Please note that all values here are machine-learned estimates of the indicated method's results, not actual calculations or measurements. Some random noise has been added.

The entry for one Zn atom in an interstitial position adjacent to the Cl-on-Ge substitution in Ge records the estimated HSE06 binding energy (energy released when two neutral defects form a neutral pair) as 2.8 eV.
Next is SiGe containing a single Ru atom replacing Ge and an extra O atom between lattice sites as nearest neighbours, where estimated HSE06 puts the binding energy (cost of moving the two defects far apart, all species neutral) at 0.1 eV.
The pair binding energy (energy of the isolated neutral defects minus that of the neutral pair) that estimated HSE06 assigns to N at an interstitial site and the Br_Ge substitutional defect side by side in Ge (Fd-3m) is 2.17 eV.
For the first-neighbour pair formed by the As-on-Ge substitution and interstitial O in SiGe, ordered as zinc blende (the real alloy is random), the binding energy (drop in energy from two distant neutral defects to one neutral pair) expected from estimated HSE06 is 0.4 eV.
Result for a vacant site bordered by one P and one S in substitutional positions in germanium, estimated HSE06 level, total binding energy (neutral cluster relative to all its separate neutral parts, positive if bound): 3.64 eV.
Q: What is the estimated HSE06 defect-defect binding energy for a pair of adjacent defects in SiGe (F-43m) comprising As on the Ge sublattice and N occupying one Si site (remark: all defects neutral)? A: 1.5 eV.
The pair binding energy that estimated HSE06 assigns to a pair of adjacent defects in SiGe, ordered as zinc blende (the real alloy is random) comprising Zr at an interstitial site and the Na_Ge substitutional defect (remark: all defects neutral) is 2.96 eV.
